Approximate values from a learned model for real and hypothetical materials

compound  symmetry  theory  ε_2 at 5 eV excluding the intraband (Drude) term
terbium nickel germanide TbNi₆Ge₄  P-6m2  ML-r2SCAN  9.8